Estimates, from a fitted model

Columns: ML-estimated volume per atom [Å³]; ML-estimated energy of formation [eV/atom]; ML-estimated thermal conductivity κ [W/(m K)]
S5P4O | 23 -0.40 2.15
EuPd | 25 -0.76 17.1
LaCaSb | 32 -1.02 3.17
Cd2Cu | 18.1 -0.01 110
Cl6H8N2Re | 14.3 -0.68 1.42
rhombohedral GaO2Rb [R-3m] | 16.5 -2.12 3.86
O6RbSb2 | 15.0 -1.74 4.90
ZnIHO | 20 -1.12 1.64
NdTiClO3 | 15.3 -3.37 2.37
TbCu(MoSe4)2 | 23 -0.74 1.90
Rb3DyCl6 | 35 -2.42 0.89
In2O5SrZn | 13.1 -2.14 2.90
SnTiCuO5 | 11.2 -2.15 3.91
monoclinic AgBr4C4Cs3S4 [P21/c] | 30 -0.60 0.55
Br6KRbTi | 33 -1.69 0.55
Sr3SmNbCu5O12 | 12.7 -2.18 1.99
TaPHO5 | 12.1 -2.47 3.10
Bi4P4H12N2O19 | 11.0 -1.46 1.09
AuBrCdS2 | 24 -0.43 0.94
W7Eu3O15 | 12.5 -2.29 4.06
BaK2O12V4 | 16.7 -2.56 1.50
HfNa2O6Te | 11.9 -2.33 3.46
AsCaCeO | 22 -2.54 2.52
Fe6Ge4Ti | 12.9 -0.25 3.07
AsBa4OP | 32 -1.65 0.74
C20H16F4FeO8Te8 | 14.0 -0.34 1.83
Cl4HSb | 26 -0.77 0.75
iridium triselenide | 19.7 -0.40 4.75
Ge4O4Tm3 | 16.4 -2.28 13.3
ScP4NO10 [P6222] | 13.9 -2.58 3.79
Bi2H11C5SI2N | 15.1 -0.04 1.33
LuScSi | 22 -0.79 8.0